Neural-network predictions for real and hypothetical materials (not calculations):

With ML-r2SCAN, we obtain for SrScPd2Zr4 (#164) a cohesive energy of 4.88 eV/atom.
With ML-r2SCAN, we obtain for Li2P2S6 (C2/m) a cohesive energy of 3.43 eV/atom.
With ML-r2SCAN, we obtain for Li3PO4 (#121) a cohesive energy of 5.00 eV/atom.
Calculations on Y9AgTe4Se5 (#12) with ML-r2SCAN yield a cohesive energy of 5.00 eV/atom.